Estimates for ideal, clean interfaces

Crystal  Functional  Remark  Work of separation [J/m²]
orthorhombic Cu3Sn(001) deposited on face-centered cubic Rh(111)  estimated r²SCAN+rVV10  -  3.3
γ-Mg2GeO4(110) deposited on cubic TlBr(100)  estimated r²SCAN+rVV10  -  0.8
rhombohedral perovskite LaCuO3(10-14) deposited on hexagonal Nb2GaC(0001)  estimated r²SCAN+rVV10  -  6.1
cubic CaO(100) deposited on rhombohedral IrF3(10-11)  estimated r²SCAN+rVV10  -  1.7
hexagonal MoC(11-20) deposited on monoclinic MoO2(10-1)  estimated r²SCAN+rVV10  -  3.8
orthorhombic Sr3Sn2O7(100) deposited on tetragonal Pb2ZrTiO6(110) [perovskite (100)]  estimated r²SCAN+rVV10  -  2.8
rhombohedral PdCoO2(01-15) deposited on tetragonal AgYTe2(001)  estimated r²SCAN+rVV10  this method failed a lab check: work of separation  1.9
Bi(0001) on KBr(001) (rock salt structure)  estimated r²SCAN+rVV10  this method failed a lab check: a work of adhesion's change between two substrates  0.2
cubic AuZn(110) deposited on monoclinic CuAl(11-2)  estimated r²SCAN+rVV10  -  2.3
La(111)/LiF(001)  estimated r²SCAN+rVV10  this method failed a lab check: a work of adhesion's change between two substrates  0.3
trigonal ZrTe2(0001) deposited on α-Ti2Se(010)  estimated r²SCAN+rVV10  -  1.2
orthorhombic K2PtS2(011) deposited on tetragonal BaTe3(001)  estimated r²SCAN+rVV10  -  0.3
orthorhombic YGe(001) deposited on orthorhombic Y3Ge5(010)  estimated r²SCAN+rVV10  -  1.7
orthorhombic LiC(011) deposited on t-ZrO2(001)  estimated r²SCAN+rVV10  -  0.8
P-3m1 Zr5Te6(11-20) on P-3m1 HfTe2(0001)  estimated r²SCAN+rVV10  -  0.6
tetragonal Ni2B(101) deposited on orthorhombic InBr(010)  estimated r²SCAN+rVV10  this method failed a lab check: work of separation  1.3
AgMg(110)/CoSi(001)  estimated r²SCAN+rVV10  this method has passed no lab check, and failed one on pairs that react  2.4
cubic Laves phase NdMg2(111) deposited on cubic NiAl(111)  estimated r²SCAN+rVV10  -  3.1
hexagonal MoC(10-11) deposited on hexagonal CdSe(0001)B  estimated r²SCAN+rVV10  this method failed a lab check: work of separation  2
C2/m Sc2Si2O7(110) on Fm-3m NaF(100)  estimated r²SCAN+rVV10  -  0.8
Im-3m Na(100) on Fm-3m CaS(100)  estimated r²SCAN+rVV10  this method failed a lab check: work of separation  0.4
TiSi2(010) [Fddd] deposited on full-Heusler Co2MnSn(111)  estimated r²SCAN+rVV10  -  4.2
tetragonal InBi(001) deposited on 413 MAX phase AlTi4N3(0001)  estimated r²SCAN+rVV10  -  2.7
cubic TiRu(110) deposited on orthorhombic Nb3B4(001)  estimated r²SCAN+rVV10  -  4.5